{"compound": "Ba4Te2Se3", "space_group": "P21/c, No. 14", "method": "ML-r2SCAN+rVV10 shifted to the HSE06 gap", "refractive index at 589 nm (along c)": 2.82}